Estimates from a network trained on simulations for known or invented materials:

amorphous HfO$_2$/SrNb interface / ML-DFT-r2SCAN (remark: a learned potential made the glass) / unrelaxed work of separation 2.57 J m⁻²
amorphous silicon hafnium germanium boron oxynitride (Hf/(Si+Hf+Ge+B) = 0.07, Ge/(Si+Hf+Ge+B) = 0.06, B/(Si+Hf+Ge+B) = 0.05, N/(N+O) = 0.25) / ML-r2SCAN+rVV10 (remark: a learned potential made the glass) / energy of formation ΔE$_f$ -2.38 eV atom⁻¹
Ca$_2$GeI$_6$ in P$\bar{3}$1m / ML-DFT-r2SCAN / Tr(κ$_L$)/3 of the isotopically pure material at 300 K (BTE, r2SCAN functional) 0.78 W/m-K
ZnSe$_{0.9375}$Te$_{0.0625}$–Al$_{0.375}$Ga$_{0.625}$As$_{0.5625}$Sb$_{0.4375}$ heterointerface grown on GaAs(110) / ML-HSE06 + SOC (remark: this method failed a lab check) / barrier height for holes going from ZnSe$_{0.9375}$Te$_{0.0625}$ to Al$_{0.375}$Ga$_{0.625}$As$_{0.5625}$Sb$_{0.4375}$ -1.29 eV
AuCu/CdTe (001) interface / ML-r2SCAN with HSE06 band edges (remark: this method failed a lab check) / n-type SBH 0.39 eV
In$_2$S$_5$ homobilayer / ML-r2SCAN+rVV10 (remark: this method failed a lab check) / W$_{sep}$ 0.380 J m⁻²
zirconium tantalum boride (ZrTa$_2$B$_3$) in R32 / ML-DFT-r2SCAN / room-temperature resistivity 13.9 μΩ-cm
Li (110) on top of LiGaO$_2$ (010) / ML-r2SCAN+rVV10 (remark: this method failed a lab check) / ideal work of separation 1.77 J m⁻²
LiGe3S4 in I4/mmm, (312) surface / ML-RPBE / ΔE$_{ads}$(CO) at the RPBE level -0.09 eV
lithium molybdenum oxide (Li$_4$Mo$_5$O$_{17}$) in P$\bar{1}$ / ML-DFT-HSE06 / high-frequency dielectric constant ε$_∞$ 3.56
I4/mmm MoSi$_2$ (001) on a Fm$\bar{3}$m HfC (100) substrate / ML-r2SCAN+rVV10 (remark: this method failed a lab check) / ideal work of separation 2.66 J m⁻²
monolayer HfS2 on TiSe2 / ML-r2SCAN+rVV10 / unrelaxed work of separation W$_{sep}$ 0.26 J m⁻²
Pt$_3$Mg$_4$Al intermetallic in I4/mmm / ML-DFT-r2SCAN / bulk elastic modulus 114 GPa
tantalum manganese niobium oxide (TaMnNbO$_6$) in Pna2$_1$ / ML-DFT-r2SCAN / enthalpy of formation -2.84 eV atom⁻¹
GaP$_{0.0625}$Sb$_{0.9375}$–Hg$_{0.6875}$Cd$_{0.3125}$S heterointerface grown on InAs(001) / ML-HSE06 + SOC (remark: this method failed a lab check) / barrier height for holes going from GaP$_{0.0625}$Sb$_{0.9375}$ to Hg$_{0.6875}$Cd$_{0.3125}$S 1.08 eV
GeSi$_2$As$_3$ in C2/m, point defect $\mathrm{Sn_{As}}$ / ML-DD-RSH-CAM (remark: further charges may be stable) / E(0/1-) - E$_{VBM}$ 0.16 eV
ordered MgAs$_{0.5}$P$_{0.5}$ in P2$_1$2$_1$2$_1$, point defect $\mathrm{Au_{Mg}}$, defect formation energy minimized over growth conditions / ML-r2SCAN with HSE06 band edges (remark: further charges may be stable) / formation energy ΔE$_f$ with the Fermi level at the center of the bandgap 1.40 eV
barium platinum oxide (Ba$_3$PtO$_4$) in I4/mmm / ML-r2SCAN+rVV10 / valence-band hole effective mass 2.03 m_0
amorphous SiO2/HfO2 with an oxide layer of 50% Ba and 50% Ge / ML-DFT-r2SCAN (remark: a learned potential made the glass; this method failed a lab check; the HfO2 is largely crystalline) / gate threshold voltage shift -0.804 V
W$_8$Ni$_3$AlSr$_4$F$_{32}$ in Cm / ML-r2SCAN+U / predicted E$_{gap}$ 1.52 eV
magnesium scandium tantalum nitride (Mg$_{15}$Sc$_2$TaN$_{12}$) in P$\bar{3}$1m / ML-DFT-PBEsol / room-temperature resistivity 34.4 μΩ-cm
V$_{18}$Co$_2$Mo$_{13}$ intermetallic in P$\bar{1}$ / ML-DFT-r2SCAN / shear modulus of elasticity 78 GPa
Fm$\bar{3}$m KBr (100) on an I4/mmm Ba$_2$SnO$_4$ (001) substrate / ML-r2SCAN+rVV10 with HSE06 band edges / barrier height for holes going from KBr to Ba$_2$SnO$_4$ -1.04 eV
lanthanum nickel tin sulfide (La$_2$NiSnS$_6$) in P2$_1$/c, point defect $\mathrm{S_{Sn}}$ / ML-r2SCAN with HSE06 band edges (remark: further charges may be stable) / E(1+/0) - E$_{VBM}$ 0.55 eV